However they are worded, all statements below give machine-learned estimates of the named method's results, not calculations or measurements. Some random noise has been added.

Estimated work of separation (relaxed, with the impurity staying on whichever surface gives the lower energy) for the interface between Sb(0001) and Mo-ended cubic perovskite-type SrMoO3(001) containing an amount of F equivalent to 1.14 ML (remark: not checked against measurements) (ML-estimated r2SCAN): 0.1 J/m2.
If you need the pair binding strength (energy by which the neutral pair lies below its separate neutral constituents) for Re occupying one Si site adjacent to an interstitial Fe atom in SiGe, ordered as zinc blende (the real alloy is random), ML-estimated HSE06 gives about 2.3 eV.
For the interfacial segregation energy (energy at the preferred interface site, taking the semiconductor interior as zero) for substitutional Zn in the interfacial region of amorphous Al0.6Nd0.4O1.5/Si(001) (remark: an idealized interface; a learned potential made the glass), the ML-estimated r2SCAN value is 0.08 eV.
If you need the solute segregation energy (energy with the dopant at its preferred interface site less that with it in the semiconductor) for one Sn atom in place of a host Si atom sitting between the PtGe2 film and the Si(110) surface (remark: an idealized interface), ML-estimated r2SCAN gives about -0.9 eV.
According to ML-estimated r2SCAN, the best-site segregation energy for the Mg_Ge substitutional defect at the buried interface of Hf-covered Ge(001) (remark: an idealized interface) equals -2.5 eV.
